PdCu4Al5 (P4/mmm)
functional: ML-r²SCAN
hyperbolic spectral bandwidth Δ(ħω): 0.00 eV